Compound, Symmetry, Functional, sum of IR intensities [km/mol]
ErAlNb₂O₈, #12, ML-r2SCAN, 12581
Cs₇KPa₈Se₁₆O₈, #11, ML-r2SCAN, 10669
KBa₁₅Sr₇GdAs₁₆, #1, ML-r²SCAN+rVV10 and r²SCAN, 5376
CsSmZnS₃, #63, ML-r²SCAN+rVV10 and r²SCAN, 1701
CsInO₂, #5, ML-r2SCAN, 1883
Lu(OH)2Br, P21/m, ML-r²SCAN+rVV10 and r²SCAN, 3115
MoTeF, C2/m, ML-r2SCAN, 861
Hg₂DyMoO₆, #14, ML-r²SCAN+U and HSE06, 12190
Cs2HgCdBr6, Fm-3m, ML-r²SCAN and HSE06, 990
manganese(II) tetrafluoroborate, #62, ML-r²SCAN+U and HSE06, 4365
Lu2Si2O7, C2, ML-r2SCAN, 8601
NiGeTe, #29, ML-r2SCAN, 1191
Co2(OH)3Br, C2/m, ML-r²SCAN+U and HSE06, 4277
MnIr2F12, P-1, ML-r²SCAN+U+rVV10 and HSE06, 3940
LiBiSe₂, #15, ML-r²SCAN+rVV10 and r²SCAN, 2567
Ca₂SiSe₄, #40, ML-r²SCAN+rVV10 and r²SCAN, 2057